## C4Tm2V3 [Pnma, no. 62], (010) surface plane
ML-RPBE results
DFT-RPBE adsorption energy E_ads of H: -1.01 eV

## PbHfO3–LaAl0.5Sc0.5O3 heterointerface, pseudomorphic on SrTiO3(001)
an ML model of a dielectric-dependent hybrid with spin–orbit coupling results
remark: this method failed a lab check
conduction band offset of LaAl0.5Sc0.5O3 with respect to PbHfO3: 2.39 eV